Surrogate-model predictions

alpha-Al2O3 in R-3c, P on Al's site next to a vacancy of O by ML-DFT-HSE06 (remark: shallow levels aren't counted) -> transition level above valence band (0/-1) 5.8 eV
monoclinic hafnium oxide in P2_1/c, #14, substitutional W impurity at the Hf site neighboring a substitutional Ta impurity at the Hf site by ML-estimated DFT-HSE06 (remark: shallow levels aren't counted) -> transition level above valence band (+3/+2) 2.63 eV